1. orthorhombic Ni8SiSn2 (No. 71): ML-r2SCAN CIE L* 80.5
2. orthorhombic Nd6Te2AsP5 (No. 69): ML-r2SCAN volume 26.8 Å3/atom
3. K3CuS2 (I4132): ML-r²SCAN+rVV10 energy offset of the second conduction band from the first 0.79 eV
4. TlVCdF6 (P-43m), at 300 K: ML-r²SCAN+U tunnelling contribution as a percentage of thermal conductivity 41.0
5. La2ZnAl2 (P3m1): ML-r2SCAN intensity reflection coefficient at 633 nm 59.7 %
6. GeSiS4 (C2/c), (10-1) surface, from the bulk band edges: ML-HSE06 E_vac − E_CBM 3.95 eV
7. Hf7ZrO16 (P1), Cr on Zr's site: ML-r²SCAN with HSE06 band edges (remark: further charges may be stable) (+/0) defect level below the bottom of the conduction band 4.81 eV
8. monoclinic V3InO9 (No. 15): ML-r²SCAN+U Young's modulus E 52 GPa
9. Rh(001) on Pd2Si(10−11) (Fe2P structure): ML-r²SCAN+rVV10 metal–substrate distance 1.50 Å
10. orthorhombic NiRh5Si2 (No. 55): ML-r2SCAN ε2 at 3 eV excluding the intraband (Drude) term 16.1
11. orthorhombic Al2CaSe2Te2 (No. 66): ML-GW (G0W0 from r²SCAN) estimated Eg^dir (with SOC) 3.57 eV
12. ThGeO4 (I41/a): ML-DD-r²SCANH with spin-orbit coupling excess of the smallest direct bandgap over the fundamental bandgap at the DD-r2SCANH level 0.032 eV